{"compound": "Y5Rh6Zn", "space_group": "Immm", "method": "ML-r²SCAN, quasi-harmonic to first order", "mean linear thermal expansion coefficient at 300 K from r2SCAN [ppm/K]": 10.8}
{"compound": "GeN2Ti4", "space_group": "P63/mmc", "method": "ML-r²SCAN, quasi-harmonic to first order", "mean linear thermal expansion coefficient at 300 K from r2SCAN [ppm/K]": 7.9}
{"compound": "AlBa2Si", "space_group": "P21/m", "method": "ML-r2SCAN", "direction-averaged coefficient of linear thermal expansion (CLTE) at 300 K [ppm/K]": 14.9}
{"compound": "CoFe2NbO9Sr2", "space_group": "P21/c", "method": "ML-r²SCAN+U", "direction-averaged coefficient of linear thermal expansion (CLTE) at 300 K [ppm/K]": 9.2}